Approximate values from a learned model for known or invented materials

Sn3(BS3)P in I-4c2; ML-r²SCAN; polaron-renormalized electron effective mass 0.43 m₀
AgSc$_{2}$Te$_{4}$Tl in No. 63; ML-r²SCAN; polaron-renormalized electron effective mass 0.82 m₀
BZT (Ba$_{3}$O$_{9}$Ta$_{2}$Zn); ML-r²SCAN; polaron-renormalized electron effective mass 1.70 m₀
O$_{8}$SSeZn$_{2}$ in No. 14; ML-r²SCAN; polaron-renormalized electron effective mass 0.93 m₀
LiBaBi in P-62m; ML-r²SCAN+rVV10 and r²SCAN; polaron-renormalized electron effective mass 0.288 m₀
AsMgRa$_{2}$Sb in No. 36; ML-r²SCAN+rVV10 and r²SCAN; polaron-renormalized electron effective mass 0.295 m₀
SSe$_{2}$TeZn$_{4}$ in No. 6; ML-r²SCAN; polaron-renormalized electron effective mass 0.162 m₀
Sr3Br4Cl2 in P-1; ML-r²SCAN+rVV10 and r²SCAN; polaron-renormalized electron effective mass 0.76 m₀
Ba$_{2}$NiO$_{11}$Sr$_{2}$W$_{2}$ in No. 108; ML-r²SCAN; polaron-renormalized electron effective mass 3.05 m₀
K2CaH4 in I4mm; ML-r²SCAN; polaron-renormalized electron effective mass 1.94 m₀
ZrOH2 in I-4; ML-r²SCAN; polaron-renormalized electron effective mass 1.08 m₀
LaLuO$_{3}$ in No. 117; ML-r²SCAN; polaron-renormalized electron effective mass 2.99 m₀